{"compound": "largely disordered Ca3Sc/HfO2, with 7 interfacial O atoms per nm²", "method": "ML-DFT (r2SCAN)", "remark": "a learned potential made the glass", "unrelaxed W_ad [J m⁻²]": 3.3}
{"compound": "Co3Ba/Al2O3", "method": "ML-DFT (r2SCAN)", "remark": "a learned potential made the glass", "unrelaxed W_ad [J m⁻²]": 1.6}